Machine-learning estimates, not calculations

{"formula": "I4/mcm W2B(101) on Pm-3m TbHg(100)", "xc": "ML-estimated r²SCAN+rVV10", "work of separation per unit area [J m⁻²]": 3.8}
{"formula": "Mo₃B₂(100) (P4/mbm)/PtGe₂(110) (Pnnm)", "xc": "ML-estimated r²SCAN+rVV10", "work of separation per unit area [J m⁻²]": 3.4}
{"formula": "Au(001)/rutile-type SiO₂(100) interface", "xc": "ML-estimated r²SCAN+rVV10", "remark": "this method failed a lab check: a work of adhesion's change between two substrates", "interface separation energy [J m⁻²]": 0.4}
{"formula": "Hf₂Te(100) (C2/m)/TaAs(001) (I4₁md)", "xc": "ML-estimated r²SCAN+rVV10", "work of separation per unit area [J m⁻²]": 3.2}
{"formula": "CoF₂(110) (P4₂/mnm)/KCl(110) (Fm3̄m)", "xc": "ML-estimated r²SCAN+rVV10", "work of separation per unit area [J m⁻²]": 0.5}
{"formula": "Ti₃AlC₂(0001) (P6₃/mmc)/BiVO₄(111̄) (C2/c)", "xc": "ML-estimated r²SCAN+rVV10", "remark": "this method failed a lab check: work of separation", "work of separation per unit area [J m⁻²]": 3.5}
{"formula": "HfRu(110) (Pm3̄m)/TaN(101̄0) (P6̄m2)", "xc": "ML-estimated r²SCAN+rVV10", "work of separation per unit area [J m⁻²]": 3.2}
{"formula": "ScTe(101̄1) (P6₃/mmc)/NbN(101̄2) (P6̄m2)", "xc": "ML-estimated r²SCAN+rVV10", "work of separation per unit area [J m⁻²]": 2.4}
{"formula": "BaSnO₃(100) (Pm3̄m)/KHoS₂(0001) (R3̄m)", "xc": "ML-estimated r²SCAN+rVV10", "work of separation per unit area [J m⁻²]": 0.7}
{"formula": "MgTe₂(100) (Pa3̄)/AlF₃(011̄2) (R3̄c)", "xc": "ML-estimated r²SCAN+rVV10", "work of separation per unit area [J m⁻²]": 0.9}
{"formula": "C2/m Zn2V2O7(021) on I-42d AgAlS2(110)", "xc": "ML-estimated r²SCAN+rVV10", "work of separation per unit area [J m⁻²]": 0.8}
{"formula": "MgB₂(101̄1) (P6/mmm)/ZrAl₃(101) (I4/mmm)", "xc": "ML-estimated r²SCAN+rVV10", "work of separation per unit area [J m⁻²]": 2.6}
{"formula": "TbAs(100) (Fm3̄m)/AlGaAs₂(001) (P4̄m2) [zincblende (100)]", "xc": "ML-estimated r²SCAN+rVV10", "remark": "this method failed a lab check: work of separation", "work of separation per unit area [J m⁻²]": 1.1}
{"formula": "ZrRu(111) (Pm3̄m)/ZrTe₅(010) (Cmcm)", "xc": "ML-estimated r²SCAN+rVV10", "work of separation per unit area [J m⁻²]": 2.5}
{"formula": "Ta₂C(0001) (P3̄m1)/BaPd(111) (Cmcm)", "xc": "ML-estimated r²SCAN+rVV10", "work of separation per unit area [J m⁻²]": 2.5}
{"formula": "Co₂FeAl(111) (Fm3̄m)/La₂O₂S(0001) (P3̄m1)", "xc": "ML-estimated r²SCAN+rVV10", "remark": "this method failed a lab check: work of separation", "work of separation per unit area [J m⁻²]": 2.3}
{"formula": "P4/nmm CuMnAs(001) on Pm-3m SrHg(110)", "xc": "ML-estimated r²SCAN+rVV10", "work of separation per unit area [J m⁻²]": 2.1}
{"formula": "Ca₃PN(110) (Pm3̄m)/Gd₃BiO₃(100) (C2/m)", "xc": "ML-estimated r²SCAN+rVV10", "work of separation per unit area [J m⁻²]": 1.1}
{"formula": "P21 HfZrO4(001) [ferroelectric hafnia (100)] on Pnma NdBO3(101)", "xc": "ML-estimated r²SCAN+rVV10", "work of separation per unit area [J m⁻²]": 1.7}
{"formula": "LaTe(100) (Fm3̄m)/CsF(110) (Fm3̄m)", "xc": "ML-estimated r²SCAN+rVV10", "remark": "this method failed a lab check: work of separation", "work of separation per unit area [J m⁻²]": 0.7}
{"formula": "NdPt₂(110) (Fd3̄m)/ThTe(110) (Pm3̄m)", "xc": "ML-estimated r²SCAN+rVV10", "work of separation per unit area [J m⁻²]": 2.9}
{"formula": "RuAl(110) on TaN-ended Ta2N(−12−11) (ε-Fe2N structure)", "xc": "ML-estimated r²SCAN+rVV10", "remark": "this method has passed no lab check, and failed one on pairs that react", "interface separation energy [J m⁻²]": 4.4}
{"formula": "ZrB₂(101̄1) (P6/mmm)/ThSe₂(100) (Pnma)", "xc": "ML-estimated r²SCAN+rVV10", "remark": "this method failed a lab check: work of separation", "work of separation per unit area [J m⁻²]": 1.2}
{"formula": "I-42d AgGaTe2(103) on I-42d CuBSe2(110)", "xc": "ML-estimated r²SCAN+rVV10", "work of separation per unit area [J m⁻²]": 0.4}
{"formula": "NbSi₂(101̄0) (P6₂22)/HfSe₃(001) (P2₁/m)", "xc": "ML-estimated r²SCAN+rVV10", "remark": "this method failed a lab check: work of separation", "work of separation per unit area [J m⁻²]": 1.4}
{"formula": "CoGa(110) (Pm3̄m)/La(100) (Fm3̄m)", "xc": "ML-estimated r²SCAN+rVV10", "work of separation per unit area [J m⁻²]": 2.8}
{"formula": "CuAu(110) (P4/mmm)/HfGe₂(010) (Cmcm)", "xc": "ML-estimated r²SCAN+rVV10", "work of separation per unit area [J m⁻²]": 2.8}
{"formula": "Cu(100) (Fm3̄m)/BaAgP(101̄0) (P6₃/mmc)", "xc": "ML-estimated r²SCAN+rVV10", "remark": "this method failed a lab check: work of separation", "work of separation per unit area [J m⁻²]": 1.3}
{"formula": "ThP(100) (Fm3̄m)/YGa₂(112̄0) (P6/mmm)", "xc": "ML-estimated r²SCAN+rVV10", "work of separation per unit area [J m⁻²]": 1.6}
{"formula": "NdCd(100) (Pm3̄m)/ZrS₃(001) (P2₁/m)", "xc": "ML-estimated r²SCAN+rVV10", "remark": "this method failed a lab check: work of separation", "work of separation per unit area [J m⁻²]": 2.6}
{"formula": "TiAlN₂(110) (P4/mmm) [rock salt (100)]/Co₂AlSi₂(011̄1) (P3̄m1)", "xc": "ML-estimated r²SCAN+rVV10", "work of separation per unit area [J m⁻²]": 1.6}
{"formula": "AuZn(110) (Pm3̄m)/ScSi(001) (Cmcm)", "xc": "ML-estimated r²SCAN+rVV10", "work of separation per unit area [J m⁻²]": 2.4}